Q: What does ML-r2SCAN give for Hf2Ni (space group I4/mmm)?
A: The bulk modulus B is 137 GPa.